Estimates for ideal, clean interfaces

NbAs(101)/LiGa(110) junction; ML-predicted r²SCAN+rVV10; interface separation energy: 2 J m⁻²
V3Sb(110)/PrHg(110) junction; ML-predicted r²SCAN+rVV10; interface separation energy: 2.9 J m⁻²